Estimates for ideal, clean interfaces

1. Fm$\bar{3}$m Co$_2$MnAl(100)/Pm$\bar{3}$m YMg(110) interface: ML-predicted r²SCAN+rVV10 interfacial work of separation 3.21 J/m^2